Machine-learning estimates, not calculations

Crystal & Space group & Case & Theory & Remark & Result \\
\hline
HfO2 & Pca21 & As on O's site next to Zr on Hf's site & ML-predicted hybrid DFT (HSE06) & shallow levels aren't counted & charge-state transition level (7+/5+) referenced to the VBM 0.96 eV \\
h-boron nitride & No. 194 & Se$_{\mathrm{N}}$–Co$_{\mathrm{i}}$ pair & estimated hybrid DFT (HSE06) & - & complex binding energy (Se$_{\mathrm{N}}$ (q = 0) + Co$_{\mathrm{i}}$ (q = -1) → (Se$_{\mathrm{N}}$-Co$_{\mathrm{i}}$) (q = -1), positive = bound) 1.48 eV \\